Estimated by a model fitted to DFT

{"compound": "2H-WS2", "system": "substitutional P impurity at the S site adjacent to a substitutional O impurity at the S site", "method": "ML-estimated HSE06", "remark": "shallow levels aren't counted", "(0/−1) CTL above the VBM [eV]": 0.12}
{"compound": "HfZrO4 (hafnium zirconium oxide)", "space_group": "Pc", "system": "Hf monovacancy adjacent to a substitutional S impurity at the O site, ordered mixed crystal", "method": "estimated HSE06", "remark": "shallow levels aren't counted", "(−2/−4) CTL above the VBM [eV]": 3.28}